{"formula": "Co6Al5Si", "sg": "Cmmm", "xc": "ML-r2SCAN", "Poisson's ratio (μ)": 0.225}
{"formula": "P-3m1 BaMg2P2(0001) on Im-3m W(100), fit 3", "xc": "ML-r2SCAN+rVV10", "minimum distance across the interface d_min [Å]": 2.54}